A fitted model's guesses for materials that may not exist (not first-principles results).

Calculations on SrMg2P2 [No. 164] (300 K) with ML-r2SCAN yield an isotopically pure lattice thermal conductivity of 8.3 W/mK. With ML-r2SCAN+rVV10, we obtain for Ba2La2Ge2P5 [No. 2] a ΔE_f of -1.14 eV per atom. With ML-r2SCAN+D3, we obtain for non-crystalline Ge68As20Te12 (remark: a learned potential made the glass) an estimated E_g excluding tail states of 1.18 eV. With ML-r2SCAN+rVV10 with HSE06 band edges, we obtain for a ZrC(100) contact to 1L GaTe (remark: this method failed a lab check) an n-SBH of 0.49 eV. Calculations on the GaAs/In0.625Al0.375As0.1875P0.8125 heterojunction, pseudomorphic on AlP0.8125Sb0.1875(001) with ML-HSE06+SOC (remark: this method failed a lab check) yield a barrier height for holes going from GaAs to In0.625Al0.375As0.1875P0.8125 of 0.46 eV. With ML-r2SCAN+rVV10 with HSE06 band edges, we obtain for the hexagonal AlB2(10-12)/cubic C(110) contact, fit 3 (remark: this method failed a lab check) an n-SBH of 4.44 eV. Calculations on a ScCo contact on 6H-SiC(0001) with ML-r2SCAN with HSE06 band edges (remark: this method failed a lab check) yield an n-SBH of 1.00 eV. Calculations on amorphous As32P33Se24S11 with ML-r2SCAN+rVV10 (remark: a learned potential made the glass) yield a mass density of 3.74 g/cm^3. Calculations on a Sc5Si3 contact on 4H-SiC(000-1) with ML-r2SCAN with HSE06 band edges (remark: this method failed a lab check) yield an n-SBH of 1.21 eV. With ML-r2SCAN, we obtain for the (111) surface of Ca2Bi2O7 [Fd-3m] a work function φ of 5.74 eV. Calculations on a WC contact on Si(100), with segregated Hf with ML-r2SCAN with HSE06 band edges (remark: this method failed a lab check) yield an n-SBH of 0.41 eV. With ML-HSE06 on a learned potential's paths, we obtain for Ba migration by the interstitial mechanism in Ba3Sc2O5S [P4/mmm] (charge: 2, path: the easiest) a migration barrier of 0.19 eV.